formula  space group  case  theory  remark  result
tetragonal TaO$_{2}$(100) contact to hexagonal AgAlO$_{2}$(10-10)  -  -  ML-r²SCAN+rVV10 with HSE06 band edges  this method failed a lab check  hole barrier height 2.40 eV
Na3TaO4  P2/c  (10-1) surface  ML-r2SCAN meta-GGA  -  estimated surface gap 4.39 eV
C$_{12}$H$_{14}$CoBr$_{4}$O$_{6}$  No. 2  -  ML-r²SCAN+rVV10  -  electron density-of-states effective mass 8.3 m₀
TeOClF  P21  -  ML-r²SCAN+D4  -  estimated min. direct gap 3.83 eV
Al$_{2}$MoO$_{6}$  No. 136  -  ML-r2SCAN meta-GGA  -  F$_{vib}$(1000 K) -140 meV atom⁻¹
BaIn$_{2}$Ge$_{2}$  No. 139  -  ML-r2SCAN meta-GGA  -  resistivity–mean free path product along the worst axis 65 ×10⁻¹⁶ Ω m²
Fe(110)–TaN(001) (rock salt type) interface  -  -  ML-r²SCAN+rVV10  -  interfacial distance 2.10 Å
SrBiO(AsO$_{4}$)  No. 19  -  ML-r²SCAN+U  -  estimated band gap volume deformation potential -0.22 eV
Y$_{9}$InW$_{15}$Au$_{15}$  No. 166  -  ML-r2SCAN meta-GGA  -  v$_{t}$ 2.04 km s⁻¹
SrAl2  P6/mmm  -  ML-r2SCAN meta-GGA  -  ε″ (interband, 0.5 eV) 13.4
Sr$_{3}$Fe$_{3}$Cu$_{2}$SiGe$_{3}$  No. 1  -  ML-r2SCAN meta-GGA  -  single-crystal elastic constant C66 40.1 GPa
CuMnCrSe$_{4}$  No. 74  -  ML-r2SCAN meta-GGA  -  density of states at the Fermi energy 0.267 per eV per atom
BaTiTe$_{3}$  No. 36  -  ML-r²SCAN+rVV10  -  ε″ (interband, 2 eV) 8.3
Cs$_{7}$AcZnHg$_{3}$Se$_{9}$  No. 55  -  ML-r²SCAN+rVV10 and r²SCAN  -  combined IR intensity of all vibrational modes 1857 km/mol
NbO(AsO4)  Pna21  -  ML-r²SCAN shifted to the HSE06 gap  -  constringence 24.5
HfTa$_{11}$Si$_{24}$  No. 5  -  ML-r2SCAN meta-GGA  -  single-crystal elastic constant C12 88 GPa
Ca30CuAlO32  P4/mmm  -  ML-r²SCAN+U shifted to the HSE06 gap  -  coefficient of direct absorption for 589 nm light 0.0 per μm
NaNd$_{2}$NbO$_{6}$  No. 12  -  ML-r2SCAN meta-GGA  -  hole density-of-states effective mass 4.0 m₀
Al2Ga7RuRh6F48  P-421m  -  ML-r²SCAN shifted to the HSE06 gap  -  refractive index for 589 nm light polarised parallel to the c-axis 1.63
Ni$_{5}$SnZn  No. 123  -  ML-r2SCAN meta-GGA  -  ε″ (interband, 2 eV) 17.4
LaNiGa$_{5}$  No. 123  -  ML-r2SCAN meta-GGA  -  total solar absorptance of an opaque surface 33.7 %
SiC(100) (F-43m)/tetragonal AlInP$_{2}$(100) [zincblende (110)] heterojunction  -  -  ML-r²SCAN+rVV10 with HSE06 band edges  -  conduction-band offset (SiC minus AlInP$_{2}$) -0.49 eV
ZnHfCl$_{6}$  No. 5  -  ML-r²SCAN+rVV10 shifted to the HSE06 gap  -  coefficient of direct absorption for 589 nm light 0.0 per μm
MgCN2  R-3m  interstitial Cu, in the growth that favours it most  ML-r²SCAN with HSE06 band edges  further charges may be stable  formation energy in the +2 charge state with the Fermi level at the valence band maximum 1.25 eV